Machine-learning estimates, not calculations

According to ML-estimated HSE06, one Sr atom in place of a host Hf atom next to the Li_Hf substitutional defect in m-HfO2 has a binding energy in the neutral charge state of 1.71 eV.
At the surrogate HSE06 level, the nearest-neighbour configuration of Cu occupying one Zr site and the As-on-Zr substitution in monoclinic ZrO2 shows a complex binding energy, As_Zr(-1) + Cu_Zr(-3) → As_Zr–Cu_Zr(-4) of 0.04 eV.
According to surrogate HSE06, a complex of an iodine atom occupying an oxygen site and nitrogen in place of one oxygen atom in α-Al2O3 has an association energy for I_O(+1) + N_O(+1) → I_O–N_O(+2) of 0.9 eV.